{"formula": "Ba2P2O7", "sg": "Pnma", "xc": "ML-G0W0 with spin-orbit coupling", "estimated band-gap energy [eV]": 8.50}
{"formula": "Li6Al2S2(S2)3", "sg": "R3m, rhombohedral", "xc": "ML-DFT-HSE06", "estimated band-gap energy [eV]": 2.63}
{"formula": "Ca2MnGaS5", "sg": "Cmc21, orthorhombic", "xc": "ML-DFT-HSE06", "estimated band-gap energy [eV]": 0.57}
{"formula": "YAlF6", "sg": "R-3m, rhombohedral", "xc": "ML-DD-r2SCANH with spin-orbit coupling", "estimated band-gap energy [eV]": 11.26}
{"formula": "Ti3Si7Pd2Ru5", "sg": "Cmcm, orthorhombic", "xc": "ML-DFT-HSE06", "estimated band-gap energy [eV]": 0.00}
{"formula": "(C6H8N2)(C6Cl2Ga4)", "sg": "P-1, triclinic", "xc": "ML-DFT-HSE06", "estimated band-gap energy [eV]": 3.30}
{"formula": "ordered AlInTe0.5SeS1.5", "sg": "I41md, tetragonal", "xc": "ML-DD-r2SCANH with spin-orbit coupling", "estimated band-gap energy [eV]": 3.33}
{"formula": "MgCoVO6", "sg": "P-31c", "xc": "ML-DFT-HSE06", "estimated band-gap energy [eV]": 1.41}